Cu(001) on MgF2(100) (rutile structure) by ML-r²SCAN+rVV10 with HSE06 band edges => n-type barrier height 2.56 eV
LiNbO3(11−20)–Zr(0001) interface by ML-r²SCAN+rVV10 with HSE06 band edges => n-type barrier height 0.69 eV